Estimated by a model fitted to DFT

| Formula | Theory | Remark | Result |
|---|---|---|---|
| Fm-3m Au(111) with a P6322 Ni3N(11-21) overlayer | ML-predicted r2SCAN+rVV10 | - | ideal work of separation (W_sep) 2.88 J/m² |
| Fm-3m CaSe(100) with a Fm-3m SrS(100) overlayer | ML-predicted r2SCAN+rVV10 | - | ideal work of separation (W_sep) 1.09 J/m² |
| F-43m AlAs(110) with a C2/c V2Se9(110) overlayer | ML-predicted r2SCAN+rVV10 | - | ideal work of separation (W_sep) 0.52 J/m² |
| C2 Ni5Ge3(100) with an I4/m Ti4O5(100) overlayer | ML-predicted r2SCAN+rVV10 | - | ideal work of separation (W_sep) 2.94 J/m² |
| Fd-3m LiGa(110) on Imma BaPbO3(121) | ML-predicted r2SCAN+rVV10 | this method failed a lab check: work of separation | ideal work of separation (W_sep) 3.43 J/m² |
| Fm-3m Pt(100) with a Pnnm PtGe2(110) overlayer | ML-predicted r2SCAN+rVV10 | - | ideal work of separation (W_sep) 3.77 J/m² |
| Pm-3n Nb3Pt(110) on P63/mmc Zn(0001) | ML-predicted r2SCAN+rVV10 | - | ideal work of separation (W_sep) 3.37 J/m² |
| C2/m BaBiO3(010) with a P6/mmm MgB2(10-11) overlayer | ML-predicted r2SCAN+rVV10 | this method failed a lab check: work of separation | ideal work of separation (W_sep) 3.09 J/m² |
| Fm-3m ThSe(100) on R-3c GaF3(11-20) | ML-predicted r2SCAN+rVV10 | this method failed a lab check: work of separation | ideal work of separation (W_sep) 1.89 J/m² |
| Cmcm TlI(010) with a P212121 Ag2SiO3(010) overlayer | ML-predicted r2SCAN+rVV10 | - | ideal work of separation (W_sep) 1 J/m² |
| R3m GeTe(11-20) with an I-42d AgInSe2(110) overlayer | ML-predicted r2SCAN+rVV10 | - | ideal work of separation (W_sep) 0.65 J/m² |
| P63/mmc Ti(10-11) on Pm-3m Pd3Sn(111) | ML-predicted r2SCAN+rVV10 | - | ideal work of separation (W_sep) 3.97 J/m² |
| Pnma FeB(001) with a C2/m Sr2Ru3O10(10-1) overlayer | ML-predicted r2SCAN+rVV10 | - | ideal work of separation (W_sep) 3.54 J/m² |
| Fm-3m Ag(100) with a P6/mmm HfB2(10-11) overlayer | ML-predicted r2SCAN+rVV10 | - | ideal work of separation (W_sep) 2.51 J/m² |
| P63/mmc ZrNi3(0001) on Fm-3m Ni(111) | ML-predicted r2SCAN+rVV10 | - | ideal work of separation (W_sep) 4.29 J/m² |
| Pa-3 CoS2(100) with a Pmmn RuB2(110) overlayer | ML-predicted r2SCAN+rVV10 | - | ideal work of separation (W_sep) 1.85 J/m² |
| C49-type ZrSi2(001)–AgMg(110) interface | ML-predicted r2SCAN+rVV10 | this method has passed no lab check, and failed one on pairs that react | separation work 1.85 J/m² |
| I4/mmm TiAl3(112) with a Pm-3m HfIr3(110) overlayer | ML-predicted r2SCAN+rVV10 | - | ideal work of separation (W_sep) 5.01 J/m² |
| Pm-3m VIr3(111) on P63/mmc Mg(10-10) | ML-predicted r2SCAN+rVV10 | - | ideal work of separation (W_sep) 3.17 J/m² |
| F-43m ZnS(111)A on Fm-3m ThO2(111) | ML-predicted r2SCAN+rVV10 | - | ideal work of separation (W_sep) 0.72 J/m² |
| P63/m Nb3Se4(10-10) with a Fm-3m Au(110) overlayer | ML-predicted r2SCAN+rVV10 | - | ideal work of separation (W_sep) 1.52 J/m² |
| R-3m Ti5Al2C3(0001) with a P6/mmm YSi2(11-20) overlayer | ML-predicted r2SCAN+rVV10 | - | ideal work of separation (W_sep) 3.15 J/m² |
| Fm-3m GeTe(100) with a Pmna PdP2O6(010) overlayer | ML-predicted r2SCAN+rVV10 | - | ideal work of separation (W_sep) 0.58 J/m² |
| Pm-3m SmRh(110) on P4/mmm MnAl(001) | ML-predicted r2SCAN+rVV10 | - | ideal work of separation (W_sep) 3.03 J/m² |